Estimated by a model fitted to DFT

Formula & Space group & Case & Method & Remark & Result \\
\hline
monoclinic HfO2 & - & P on Hf's site next to Sc on Hf's site & estimated HSE06 & shallow levels aren't counted & charge transition level (+2/+1) below the conduction band minimum 5.38 eV \\
SiC & P63mc & +1 state of Fe on the Si site paired with a Si vacancy, 4H & ML-estimated r2SCAN & - & energy barrier for diffusion (excluding formation) 4.89 eV \\